Neural-network predictions for real and hypothetical materials (not calculations).

With ML-r²SCAN+rVV10, we obtain for monoclinic Ce4GdZrBr6O6 in C2/c, No. 15 a me* of 11 m0.
With ML-r²SCAN+rVV10, we obtain for Ba11P10 in Immm a me* of 1.2 m0.
Calculations on triclinic C17H17Cl3O4 in P1, No. 1 with ML-r²SCAN+rVV10 yield a me* of 9 m0.
With ML-r²SCAN, we obtain for orthorhombic calcium tetrafluoroborate in Fddd, No. 70 a me* of 0.7 m0.
Calculations on Ag2HfCl6 in R-3 with ML-r²SCAN+rVV10 yield a me* of 2.0 m0.
With ML-r²SCAN+U, we obtain for monoclinic CaNbF6 in C2/m, No. 12 a me* of 9 m0.
With ML-r²SCAN, we obtain for cubic Bi12GeH20 in I23, No. 197 a me* of 0.4 m0.
With ML-r²SCAN+rVV10, we obtain for monoclinic Al12CdH12C4O5 in P2/c, No. 13 a me* of 0.7 m0.
Calculations on monoclinic CuAsP4O12 in C2/c, No. 15 with ML-r²SCAN+U yield a me* of 3 m0.
With ML-r²SCAN+rVV10, we obtain for monoclinic C12H11ClFeO in P21, No. 4 a me* of 8 m0.
Calculations on trigonal KLi2DySb2 in P-3m1, No. 164 with ML-r²SCAN+rVV10 yield a me* of 0.5 m0.
Calculations on triclinic AgSnF6 in P-1, No. 2 with ML-r²SCAN+U yield a me* of 20 m0.